Machine-learning estimates.

compound; space group; method; result
Ca2IrGa3; P63/mmc; ML-r2SCAN; ω_p 3.57 eV
BaCu4Bi2; P42/mnm; ML-r2SCAN, from the Fermi surface; direction-averaged plasma frequency 3.29 eV
Ta18Nb22Ge16P6C3; No. 31; ML-r2SCAN; ω_p 2.83 eV
Ba2PdInN; No. 11; ML-r2SCAN; ω_p 2.49 eV
SrAu11Zn; No. 111; ML-r2SCAN; ω_p 4.92 eV
ZrTi4Cu; P4/mmm; ML-r2SCAN; ω_p 3.29 eV
ScCu4Ga2; Pmma; ML-r2SCAN; ω_p 4.53 eV
Zr4AuTe3; No. 47; ML-r2SCAN+rVV10; ω_p 3.12 eV